| compound | functional | remark | result |
|---|---|---|---|
| amorphous P0.9B0.1O2.4 on Si | ML-r²SCAN with hybrid band edges | a learned potential made the glass; this method failed a lab check | ΔE_c (P0.9B0.1O2.4 relative to Si) 3.96 eV |
| amorphous Sc0.9Lu0.1O1.5 on monolayer MoS2 | ML-r²SCAN with hybrid band edges | a learned potential made the glass; this method failed a lab check | ΔE_c (Sc0.9Lu0.1O1.5 relative to MoS2) 2.89 eV |
| a-Tm0.8Al0.2O1.29N0.14/GaN | ML-r²SCAN with hybrid band edges | a learned potential made the glass; this method failed a lab check; 4f levels left out | ΔE_c (Tm0.8Al0.2O1.29N0.14 relative to GaN) 1.51 eV |
| a-Hf0.9Ga0.1O1.95/4H-SiC | ML-r²SCAN with hybrid band edges | a learned potential made the glass; this method failed a lab check | ΔE_c (Hf0.9Ga0.1O1.95 relative to 4H-SiC) 0.83 eV |